ML estimates for known or invented materials.

| compound | space group | theory | result |
|---|---|---|---|
| tin hafnium oxide (SnHf2O6) | C2/c, #15 | ML-r2SCAN | αV/3 at 300 K 5.3 10⁻⁶/K |
| lutetium bismuth oxide (LuBi3O6) | Ia-3, #206 | ML-r2SCAN | αV/3 at 300 K 7.8 10⁻⁶/K |
| Hf9Zr3Nb3N14 | Pm-3m | ML-r2SCAN | αV/3 at 300 K 7.2 10⁻⁶/K |
| SrGa4Co2Rh8C4 | P6/mmm, #191 | ML-r2SCAN, quasi-harmonic to first order | direction-averaged linear expansion coefficient αL(300 K) computed with the r2SCAN functional 9.3 10⁻⁶/K |
| Sb4Se | P-421c | ML-r2SCAN | αV/3 at 300 K 15.3 10⁻⁶/K |
| scandium iron germanide (Sc6Fe18Ge11) | Immm, #71 | ML-r2SCAN, quasi-harmonic to first order | direction-averaged linear expansion coefficient αL(300 K) computed with the r2SCAN functional 11.1 10⁻⁶/K |
| yttrium sulfide (Y2S3) | Fddd, #70 | ML-r2SCAN | αV/3 at 300 K 9.7 10⁻⁶/K |
| scandium chromium germanide (ScCrGe2) | Pbam, #55 | ML-r2SCAN, quasi-harmonic to first order | direction-averaged linear expansion coefficient αL(300 K) computed with the r2SCAN functional 13.9 10⁻⁶/K |
| Heusler Ru2MnGe | - | ML-r2SCAN | αV/3 at 300 K 8.4 10⁻⁶/K |
| cerium rhodium silicide (Ce3Rh3Si2) | P63mc, #186 | ML-r2SCAN, quasi-harmonic to first order | direction-averaged linear expansion coefficient αL(300 K) computed with the r2SCAN functional 10.0 10⁻⁶/K |
| Hf2BTe MAX phase | - | ML-r2SCAN, quasi-harmonic to first order | direction-averaged linear expansion coefficient αL(300 K) computed with the r2SCAN functional 8.1 10⁻⁶/K |
| Zr5Ga3 | P-6m2 | ML-r2SCAN+rVV10, quasi-harmonic to first order | direction-averaged linear expansion coefficient αL(300 K) computed with the r2SCAN functional 8.3 10⁻⁶/K |
| Ti2Co2Sb4Pd | Pmmn, #59 | ML-r2SCAN, quasi-harmonic to first order | direction-averaged linear expansion coefficient αL(300 K) computed with the r2SCAN functional 11.6 10⁻⁶/K |
| intermetallic Ba5Bi3 | Pnma, #62 | ML-r2SCAN, quasi-harmonic to first order | direction-averaged linear expansion coefficient αL(300 K) computed with the r2SCAN functional 18.6 10⁻⁶/K |
| calcium copper actinium oxide (CaCu3Ac4O12) | I4mm, #107 | ML-r2SCAN, quasi-harmonic to first order | direction-averaged linear expansion coefficient αL(300 K) computed with the r2SCAN functional 11.9 10⁻⁶/K |
| TbNbO4 | I41/amd | ML-r2SCAN, quasi-harmonic to first order | direction-averaged linear expansion coefficient αL(300 K) computed with the r2SCAN functional 3.0 10⁻⁶/K |
| Ti12SbAs3N8 | Imm2, #44 | ML-r2SCAN, quasi-harmonic to first order | direction-averaged linear expansion coefficient αL(300 K) computed with the r2SCAN functional 8.0 10⁻⁶/K |
| strontium titanium oxide (SrTiO3) | Cmcm, #63 | ML-r2SCAN+U | αV/3 at 300 K 10.7 10⁻⁶/K |
| niobium gallium arsenide (NbGa26As27) | F-43m, #216 | ML-r2SCAN | αV/3 at 300 K 6.5 10⁻⁶/K |
| Sr15Y2Zn7In2Pd14 | Pmn21, #31 | ML-r2SCAN, quasi-harmonic to first order | direction-averaged linear expansion coefficient αL(300 K) computed with the r2SCAN functional 15.5 10⁻⁶/K |
| hafnium molybdenum carbide (Hf3MoC4) | R-3m, #166 | ML-r2SCAN | αV/3 at 300 K 6.0 10⁻⁶/K |
| FeSi-type CrSi | - | ML-r2SCAN | αV/3 at 300 K 9.8 10⁻⁶/K |
| Zr3CoGeC | C2/c, #15 | ML-r2SCAN | αV/3 at 300 K 7.5 10⁻⁶/K |
| cobalt iron nitride (CoFeN2) | P-1, #2 | ML-r2SCAN, quasi-harmonic to first order | direction-averaged linear expansion coefficient αL(300 K) computed with the r2SCAN functional 6.6 10⁻⁶/K |